Q: What does ML-r2SCAN+U give for a (100) slab of Ti2Ni2Sn2F17 (C2) (from the bulk band edges)?
A: The IP is 7.02 eV.

Q: What does ML-r2SCAN+rVV10 give for a (001) slab of HgInGaTe4 (I-4) (from the bulk band edges)?
A: The IP is 5.20 eV.

Q: What does ML-HSE06 give for a (101) slab of Zr2ON2 (I4/mmm) (from the bulk band edges)?
A: The IP is 5.58 eV.

Task: estimate the ML-r2SCAN result for the (10-1) surface of PtSiSb (P21/c) (from the bulk band edges).
Answer: IP 4.89 eV

Task: estimate the ML-r2SCAN result for a (101) slab of Cd2NiO3 (Imm2) (from the bulk band edges).
Answer: IP 5.13 eV

Task: estimate the ML-r2SCAN+rVV10 result for the (150) surface of CsMgScSe2S (Cmcm) (from the bulk band edges).
Answer: IP 4.92 eV

Q: What does ML-r2SCAN+rVV10 give for a (110) slab of ordered InAs0.6P0.4 (Imm2) (from the bulk band edges)?
A: The IP is 5.16 eV.

Task: estimate the ML-HSE06 result for a (01-1) slab of SrRuF6 (P-1) (from the bulk band edges).
Answer: IP 8.50 eV

Q: What does ML-r2SCAN give for a (100) slab of Cu2SnO4 (Cmmm) (from the bulk band edges)?
A: The IP is 5.90 eV.

Task: estimate the ML-HSE06 result for a (10-11) slab of SrBe2As2 (P-3m1) (from the bulk band edges).
Answer: IP 3.67 eV

Task: estimate the ML-HSE06 result for the (112) surface of K3CeSmSi3PdO12 (P4/nmm) (from the bulk band edges) (remark: 4f levels left out).
Answer: IP 6.06 eV

Task: estimate the ML-r2SCAN result for a (100) slab of RuSe3 (P-1) (from the bulk band edges).
Answer: IP 5.19 eV

Q: What does ML-HSE06 give for the (110) surface of Cs2RbCe3V3O15 (C2/c) (from the bulk band edges)?
A: The IP is 6.76 eV.

Q: What does ML-r2SCAN give for a (111) slab of PtF2 (P42/mnm) (from the bulk band edges)?
A: The IP is 6.47 eV.

Q: What does ML-HSE06 give for the (0001) surface of BaSnTeO6 (P312) (from the bulk band edges)?
A: The IP is 5.51 eV.

Task: estimate the ML-HSE06 result for a (102) slab of LaZn2PN4 (I-42m) (from the bulk band edges).
Answer: IP 4.85 eV

Q: What does ML-r2SCAN+rVV10 give for a (01-15) slab of Ca3In2Te6 (R-3m) (from the bulk band edges)?
A: The IP is 4.92 eV.

Task: estimate the ML-HSE06 result for the (010) surface of YInHfS4 (Cmcm) (from the bulk band edges).
Answer: IP 5.35 eV

Q: What does ML-r2SCAN give for a (010) slab of Sb2O2(O2) (C2/m) (from the bulk band edges)?
A: The IP is 6.05 eV.

Task: estimate the ML-HSE06 result for a (-121) slab of PtHfTeSe6 (P1) (from the bulk band edges).
Answer: IP 5.61 eV

Q: What does ML-r2SCAN+U give for a (10-11) slab of LaFeIrO6 (P312) (from the bulk band edges)?
A: The IP is 6.04 eV.

Task: estimate the ML-HSE06 result for a (001) slab of SrMoO4 (P1) (from the bulk band edges).
Answer: IP 8.51 eV

Task: estimate the ML-r2SCAN result for a (001) slab of Mg3Mn(BF4)8 (C2/m) (from the bulk band edges).
Answer: IP 8.60 eV

Task: estimate the ML-HSE06 result for a (102) slab of CaSnTeSe (P4/nmm) (from the bulk band edges).
Answer: IP 3.95 eV